Sr0.5Pb0.5TiO3/NaSbO3 on Ca0.5Pb0.5HfO3(001); an ML model of a dielectric-dependent hybrid + SOC (remark: this method failed a lab check); conduction band offset (second layer relative to the first layer) -1.4 eV
ZnInScO4 (R3m), neutral In vacancy, In-rich; ML-r²SCAN; formation energy E$_f$ 9.0 eV
K$_2$Hg$_3$Si$_2$S$_8$ (C2); ML-r2SCAN and r2SCAN+rVV10; static k value 10
MnPd3 (Pmmn), (100) surface; ML-r²SCAN; work function φ 4.8 eV
ZnGa$_3$ON$_3$ (P1), oxygen on the nitrogen site; ML-r2SCAN with HSE06 band edges (remark: further charges may be stable); (+/0) CTL above the VBM 2.6 eV
Hf$_3$Al$_2$ (P4$_2$/mnm); ML-r²SCAN; shear modulus 75 GPa
Cu3GaAl2Se6 (C2), Mg on Al's site; ML-r2SCAN with HSE06 band edges (remark: further charges may be stable); (0/-) CTL above the VBM 0.1 eV
melt-quenched amorphous As$_{39}$Se$_{10}$S$_{51}$ (at.%); ML-r²SCAN (remark: a learned potential made the glass); static relative permittivity 9
monolayer α-In2Se3 (tetrahedral In down) on 1T-TaS2; ML-r2SCAN+rVV10 with HSE06 band edges (remark: this method failed a lab check); n-SBH 1.1 eV
NbPt$_2$/O-terminated diamond(111) metal-semiconductor junction; ML-r²SCAN; interface energy -2.8 J m⁻²
β-Lu0.5In1.5O3/β-Al0.5In0.25Ga1.25O3 on β-Al0.25In0.25Ga1.5O3(001); an ML model of a dielectric-dependent hybrid + SOC (remark: this method failed a lab check); valence band offset (first layer relative to the second layer) 0.4 eV
chalcopyrite-type ZnSnSb$_2$(101) covered by rhombohedral IrF$_3$(01$\bar{1}$2); ML-r2SCAN+rVV10 (remark: this method failed a lab check); work of separation per unit area 1.6 J m⁻²
Ba9Ra9Hg4Te9Se9 (C2/c); ML-HSE06; high-frequency relative permittivity 5.7
CuAu(101) on a rock salt-structured KCl(110) substrate; ML-r2SCAN+rVV10 with HSE06 band edges; n-SBH 3.0 eV
Mg$_3$BeS$_4$ (I$\bar{4}$2m); ML-r2SCAN and r2SCAN+rVV10; high-frequency relative permittivity 4.1
NbV$_2$Fe$_2$Te$_4$Se (P321); ML-r2SCAN+rVV10; formation energy -0.4 eV atom⁻¹